## Sr8Mn2InC2N11 (P2_1/m)
ML-r2SCAN meta-GGA results
S-wave velocity VS: 2.8 km/s

## Zr3C2P (I4/mmm)
ML-r2SCAN meta-GGA results
S-wave velocity VS: 4.8 km/s